Neural-network predictions (not simulated directly):

GePoO4 [Cmc2_1]; ML-r2SCANh (remark: without LO-TO splitting); top zone-centre optical mode: 827 1/cm
Mg2Sc2(B2O5)(BO3)2 [P-1]; ML-DFT-r2SCAN (remark: without LO-TO splitting); top zone-centre optical mode: 1398 1/cm
BaNp(PO4)2 [C2/c]; ML-DFT-r2SCAN (remark: without LO-TO splitting); top zone-centre optical mode: 1131 1/cm
BaZnGe2O6 [C2/c]; ML-DFT-r2SCAN (remark: without LO-TO splitting); top zone-centre optical mode: 851 1/cm
MgCN2 [R-3m]; ML-DFT-r2SCAN (remark: without LO-TO splitting); top zone-centre optical mode: 2201 1/cm
BaSc2CoS5 [I4/mcm]; ML-DFT-r2SCAN (remark: without LO-TO splitting); top zone-centre optical mode: 399 1/cm
Ti2Al3InPt [P422]; ML-DFT-r2SCAN (remark: without LO-TO splitting); top zone-centre optical mode: 372 1/cm
Fe4AsP3O16 [Cm]; ML-r2SCAN+U (remark: without LO-TO splitting); top zone-centre optical mode: 1150 1/cm